Machine-learning estimates, not calculations

When Nb_Al–Na_Al in sapphire (Al2O3) is calculated with ML-predicted HSE06, the binding energy (positive if they attract) (Fermi level at the conduction band's bottom) is -0.86 eV.
We ran ML-estimated HSE06 on Si_O–Li_Hf in baddeleyite-type HfO2 and found that its binding energy (positive if they attract) (Li_Hf(-1) + Si_O(+6) → Li_Hf–Si_O(+5)) is 5.56 eV.